orthorhombic Ba4NiGa3 (space group No. 25) was studied in ML-DFT (r2SCAN), where its optical reflectivity R at 633 nm equals 47.3 %. Within ML-DFT (r2SCAN), orthorhombic Hf6Bi2SbTe (space group No. 38) is found to have an optical reflectivity R at 633 nm of 52.5 %. trigonal Sr2Pt4ZnTa3 (space group No. 149) was studied in ML-DFT (r2SCAN), where its optical reflectivity R at 633 nm equals 48.1 %. Within ML-DFT (r2SCAN), Ga4RhSn (space group Cmmm) is found to have an optical reflectivity R at 633 nm of 64.4 %. monoclinic Co2SbMg2 (space group No. 11) was studied in ML-DFT (r2SCAN), where its optical reflectivity R at 633 nm equals 49.6 %. Within ML-r2SCAN+rVV10, hexagonal La2IrSb2 (space group No. 186) is found to have an optical reflectivity R at 633 nm of 41.0 %. cubic TePt4In (space group No. 216) was studied in ML-DFT (r2SCAN), where its optical reflectivity R at 633 nm equals 58.0 %. Within ML-DFT (r2SCAN), Mg2Pt5Si (space group Pbam) is found to have an optical reflectivity R at 633 nm of 67.9 %.